Estimated by a model fitted to DFT

formula, system, functional, result
monoclinic HfO2, nearest-neighbour pair of Li occupying one Hf site and the Ca_Hf substitutional defect, estimated HSE06, binding energy in the neutral charge state 1.25 eV
4H-SiC, interstitial O atom as a nearest neighbour of interstitial Ni, ML-estimated HSE06, neutral binding energy 1.17 eV